Crystal & Method & Remark & VBO (first layer − the second layer) [eV] \\
\hline
In0.5625Al0.4375As0.3125Sb0.6875–AlSb0.6875As0.3125 heterointerface (substrate: In0.125Al0.875Sb(001)) & ML-HSE06 + spin-orbit coupling & this method failed a lab check & 0.1 \\
Si0.21875Ge0.65625Sn0.125–Ge0.0625Si0.9375 heterointerface (substrate: Si0.25Ge0.75(001)) & ML-HSE06 + spin-orbit coupling & this method failed a lab check & 0.7 \\
GaP0.3125As0.6875–Al0.25In0.75P heterointerface (substrate: Hg0.3125Mg0.6875S(001)) & ML-HSE06 + spin-orbit coupling & this method failed a lab check & 0.5 \\
GaSb0.625P0.375–Sn0.03125Si0.96875 heterointerface (substrate: Ge(110)) & ML-HSE06 + spin-orbit coupling & this method failed a lab check & 0.6 \\
In0.8125Ga0.1875As/GaAs0.5625Sb0.4375 on InAs0.3125P0.6875(110) & ML-HSE06 + spin-orbit coupling & this method failed a lab check & -0.3 \\
In0.8125Ga0.1875As0.875Sb0.125–CdTe0.375S0.625 heterointerface (substrate: Al0.75Ga0.25Sb(110)) & ML-HSE06 + spin-orbit coupling & this method failed a lab check & 0.7 \\
GaP0.6875As0.3125–GaP heterointerface (substrate: GaAs(001)) & ML-HSE06 + spin-orbit coupling & this method failed a lab check & 0.1 \\
In0.625Al0.375As/Al0.5Ga0.5As0.6875Sb0.3125 on InP(001) & ML-HSE06 + spin-orbit coupling & this method failed a lab check & -0.3 \\
ZnTe0.5625Se0.4375–AlP0.3125As0.6875 heterointerface (substrate: Ge(110)) & ML-HSE06 + spin-orbit coupling & this method failed a lab check & 0.5 \\
Ge–Zn0.875Mg0.125S0.5Se0.5 heterointerface (substrate: GaAs(110)) & ML-HSE06 + spin-orbit coupling & this method failed a lab check & 1.9 \\
Al0.125In0.875As–GaSb heterointerface (substrate: InP(001)) & ML-HSE06 + spin-orbit coupling & this method failed a lab check & -0.8 \\
InP–Al0.25In0.75Sb heterointerface (substrate: InP(001)) & ML-HSE06 + spin-orbit coupling & this method failed a lab check & -1.4 \\
Al0.5625Ga0.4375Sb/MgS0.4375Te0.5625 on Al0.5625Ga0.4375Sb(001) & ML-HSE06 + spin-orbit coupling & this method failed a lab check & 1.5 \\
AlP–MgS heterointerface (substrate: AlAs0.375Sb0.625(110)) & ML-HSE06 + spin-orbit coupling & this method failed a lab check & 1.8 \\
Ga0.4375Al0.5625As–In0.1875Al0.1875Ga0.625As heterointerface (substrate: InP(110)) & ML-HSE06 + spin-orbit coupling & this method failed a lab check & -0.2 \\
In0.25Ga0.75As/Al0.1875Ga0.8125As0.75P0.25 on GaAs(110) & ML-HSE06 + spin-orbit coupling & this method failed a lab check & 0.3 \\
In0.25Ga0.75As/Cd0.5625Mg0.4375S0.1875Se0.8125 on InP(001) & ML-HSE06 + spin-orbit coupling & this method failed a lab check & 1.3 \\
AlAs–Al0.3125Ga0.6875As0.625Sb0.375 heterointerface (substrate: In0.375Ga0.625As(110)) & ML-HSE06 + spin-orbit coupling & this method failed a lab check & -0.7 \\
In0.625Ga0.375As0.9375P0.0625–In0.1875Al0.8125As0.5Sb0.5 heterointerface (substrate: AlAs(001)) & ML-HSE06 + spin-orbit coupling & this method failed a lab check & -0.2 \\
Ga0.1875Al0.8125Sb–InP heterointerface (substrate: InAs(110)) & ML-HSE06 + spin-orbit coupling & this method failed a lab check & 0.6 \\
AlAs–Ga0.9375Al0.0625As heterointerface (substrate: GaAs(110)) & ML-HSE06 + spin-orbit coupling & this method failed a lab check & -0.5 \\
Ga0.875In0.125Sb–In0.375Al0.625As0.5Sb0.5 heterointerface (substrate: InP(001)) & ML-HSE06 + spin-orbit coupling & this method failed a lab check & 0.7 \\
In0.375Al0.25Ga0.375As0.1875Sb0.8125–InSb0.125As0.875 heterointerface (substrate: AlSb(001)) & ML-HSE06 + spin-orbit coupling & this method failed a lab check & 0.3 \\
Al0.5Ga0.5P/In0.4375Ga0.5625As on GaAs(001) & ML-HSE06 + spin-orbit coupling & this method failed a lab check & -0.8 \\